Rough figures, taken from calculations and perturbed at random

approximate HSE06 run on 4H-SiC (space group P63mc), B_Si-O_C pair finished: energy released by the reaction B_Si(-1) + O_C(+1) → B_Si–O_C(0) = 1.59 eV
approximate HSE06 run on diamond cubic Si (space group Fd-3m), Se on Si's site next to Sn on Si's site finished: reaction energy gain for Se_Si(+2) + Sn_Si(0) → Se_Si–Sn_Si(+2) = 0.36 eV
approximate HSE06 run on monoclinic HfO2, nearest-neighbor pair of a Ta_Hf substitution and a C_O substitution finished: binding energy for C_O(-2) + Ta_Hf(0) → C_O–Ta_Hf(-2) = 0.4 eV
approximate HSE06 run on hexagonal GaN, Zn-on-Ga substitution in the first coordination shell of a single Sc atom replacing Ga finished: binding energy for E_F pinned at the valence band's top = 0.24 eV